Machine-learning estimates, not calculations

Compound; Space group; System; Method; Remark; Result
ZnO; -; Co–Ni defect pair (Co_i–Ni_i); ML-estimated HSE06; -; binding energy (isolated defects minus complex) for Fermi energy at the conduction band edge 0.16 eV
bixbyite Y2O3; -; K–N defect pair (K_i–N_i); ML-predicted HSE06; -; binding energy (isolated defects minus complex) for K_i⁺ + N_i³⁺ → (K_i–N_i)⁴⁺ -0.51 eV
rutile SnO2; P42/mnm; Si on Sn's site next to interstitial H; ML-estimated HSE06; shallow levels aren't counted; (2+/+) level relative to the valence band maximum 0.01 eV
bixbyite In2O3; Ia-3, no. 206; Cu–S defect pair (Cu_In–S_O); surrogate HSE06; -; binding energy (isolated defects minus complex) for Fermi level at the host's own trapped hole's level 3.16 eV
rutile GeO2; P42/mnm; Cd on Ge's site next to Y on Ge's site; ML-predicted HSE06; shallow levels aren't counted; (+/0) level relative to the valence band maximum 0.26 eV
monoclinic Ga2O3; -; C–N defect pair (C_O–N_i); estimated HSE06; shallow levels aren't counted; (+/0) level relative to the valence band maximum 3 eV
α-Al2O3; -; Cr–O defect pair (Cr_i–O_i); ML-estimated HSE06; shallow levels aren't counted; (0/−) level's depth below the conduction band minimum 3.42 eV
monoclinic HfO2; P2_1/c, no. 14; hafnium divacancy (V_Hf–V_Hf); ML-predicted HSE06; shallow levels aren't counted; (2−/3−) level's depth below the conduction band minimum 3.5 eV
sinoite (Si2N2O); -; substitutional Re impurity at the Si site adjacent to an interstitial vanadium atom; ML-predicted HSE06; shallow levels aren't counted; (3+/2+) level relative to the valence band maximum 1.09 eV
AlN; -; Sc–Y defect pair (Sc_Al–Y_Al); estimated HSE06; -; binding energy (isolated defects minus complex) for Sc_Al⁰ + Y_Al⁺ → (Sc_Al–Y_Al)⁺ 0 eV
HfZrO4; Pc, no. 7; Ba–vacancy defect pair (Ba_Hf–V_Zr), ordered alloy; ML-predicted HSE06; shallow levels aren't counted; (0/−) level relative to the valence band maximum 1.53 eV
GaP; F-43m; As migration by the interstitial mechanism, zinc-blende, charge +3; ML-predicted r2SCAN; -; migration barrier 1.32 eV
β-Si3N4; -; Si–Sn defect pair (Si_N–Sn_Si); estimated HSE06; shallow levels aren't counted; (+/−) level relative to the valence band maximum 2.62 eV
Y3Al5O12; Ia-3d; Mo migration by the interstitial mechanism, garnet, charge +2; estimated r2SCAN; -; migration barrier 1.15 eV
GaN; -; substitutional Y impurity at the Ga site adjacent to an interstitial vanadium atom; ML-predicted HSE06; -; binding energy (isolated defects minus complex) for neutral defects 0.39 eV
InGaZnO4; P2/m; K on Ga's site next to interstitial Be, an ordered alloy; surrogate HSE06; -; binding energy (isolated defects minus complex) for Fermi energy at the valence band edge -0.05 eV